Estimated by a model fitted to DFT

We ran ML-estimated HSE on Hf incorporated on the Ga sublattice complexed with C incorporated on the Ga sublattice in wurtzite GaN and found that its binding energy (neutral defects, > 0 is attractive) is 0.73 eV.

We ran ML-estimated HSE on N incorporated on the C sublattice complexed with Ga incorporated on the Si sublattice in 3C-SiC (F-43m) and found that its binding energy (Fermi level in the middle of the gap, > 0 is attractive) is 0.94 eV.

We ran surrogate HSE on the Cu–vacancy pair moving on the Zn sublattice in zinc-blende ZnTe (-2 charge state) and found that its migration barrier is 1.24 eV.

When an interstitial Cr atom complexed with F incorporated on the O sublattice in baddeleyite (ZrO2) is calculated with surrogate HSE (remark: shallow levels aren't counted), the trap depth E_c − E_t (3+/2+) is 2.69 eV.

We ran estimated HSE on F incorporated on the Sb sublattice complexed with Al incorporated on the Ga sublattice in cubic GaSb (remark: shallow levels aren't counted) and found that its trap depth E_c − E_t (2+/0) is 0.54 eV.

When an interstitial F atom complexed with Pd incorporated on the Si sublattice in zinc-blende Si0.5Ge0.5 (alloy with ordered site occupancy) is calculated with ML-predicted HSE, the binding energy ((Pd_Si-F_i)^- from Pd_Si^0 + F_i^-, > 0 is attractive) is 0.44 eV.

We ran ML-predicted HSE on Sb incorporated on the Al sublattice complexed with Hf incorporated on the Al sublattice in alpha-Al2O3 and found that its binding energy (neutral defects, > 0 is attractive) is 1.34 eV.

When K interstitial migration in fluorite-type CaF2 (+1 charge state) is calculated with ML-predicted HSE, the migration barrier is 1.79 eV.

We ran ML-estimated HSE on Se incorporated on the O sublattice complexed with Ge incorporated on the Si sublattice in alpha-quartz SiO2 (P3_221) and found that its binding energy ((Ge_Si-Se_O)^0 from Ge_Si^0 + Se_O^0, > 0 is attractive) is 0.53 eV.

We ran surrogate HSE on an interstitial Fe atom complexed with a Sb substitutional in diamond-cubic Ge (Fd-3m) and found that its binding energy ((Sb_Ge-Fe_i)^+ from Sb_Ge^+ + Fe_i^0, > 0 is attractive) is 0.02 eV.

When Sn on Hf's site next to interstitial Cr in HfO2 (Pca21) is calculated with estimated HSE, the binding energy ((Sn_Hf-Cr_i)^3+ from Sn_Hf^0 + Cr_i^3+, > 0 is attractive) is 0.29 eV.

We ran ML-HSE on Ta on Be's site next to a vacancy of Be in wurtzite BeO (P63mc) and found that its binding energy ((Ta_Be-V_Be)^3+ from Ta_Be^3+ + V_Be^0, > 0 is attractive) is 0.68 eV.

We ran surrogate HSE on W incorporated on the Ga sublattice complexed with La incorporated on the Ga sublattice in zinc-blende GaP (F-43m) and found that its binding energy (Fermi level in the middle of the gap, > 0 is attractive) is 0.21 eV.

When an interstitial Cu atom complexed with a Zn substitutional in C (Fd-3m) is calculated with ML-HSE (remark: shallow levels aren't counted), the trap depth E_c − E_t (+/0) is 4.4 eV.

When an interstitial Li atom complexed with an interstitial Li atom in beta-Ga2O3 (C2/m) is calculated with ML-HSE, the binding energy ((Li_i-Li_i)^2+ from Li_i^+ + Li_i^+, > 0 is attractive) is -0.19 eV.

When a Pd substitutional complexed with an Ag substitutional in diamond cubic Si (Fd-3m) is calculated with ML-HSE, the binding energy ((Ag_Si-Pd_Si)^+ from Ag_Si^0 + Pd_Si^+, > 0 is attractive) is 1.55 eV.

When Ti interstitial migration in zinc-blende CdTe (+1 charge state) is calculated with estimated r²SCAN, the migration barrier is 1 eV.

When S interstitial migration in bixbyite Sc2O3 (+2 charge state) is calculated with surrogate r²SCAN, the migration barrier is 1.86 eV.

When an interstitial N atom complexed with C incorporated on the Hf sublattice in ordered Hf0.5Zr0.5O2 (Pc) (alloy with ordered site occupancy) is calculated with ML-estimated HSE (remark: shallow levels aren't counted), the trap level E_t − E_v (3+/2+) is 1.93 eV.

We ran ML-HSE on Zn incorporated on the Zr sublattice complexed with Ba incorporated on the Zr sublattice in zircon-type ZrSiO4 and found that its binding energy ((Ba_Zr-Zn_Zr)^4- from Ba_Zr^2- + Zn_Zr^2-, > 0 is attractive) is -0.82 eV.

When Co migration by the interstitial mechanism in GeO2 (P42/mnm) (rutile, charge +3) is calculated with estimated r²SCAN, the migration barrier is 2.31 eV.

When an interstitial K atom complexed with Sn incorporated on the La sublattice in hexagonal La2O3 is calculated with ML-predicted HSE (remark: shallow levels aren't counted), the trap level E_t − E_v (2+/0) is 3.5 eV.

When an interstitial K atom complexed with a P-on-In antisite defect in zinc-blende InP is calculated with ML-HSE, the binding energy (Fermi level at the conduction band minimum, > 0 is attractive) is 0.47 eV.

When Y incorporated on the Al sublattice complexed with K incorporated on the Al sublattice in w-AlN is calculated with ML-estimated HSE (remark: shallow levels aren't counted), the trap depth E_c − E_t (−/2−) is 3.58 eV.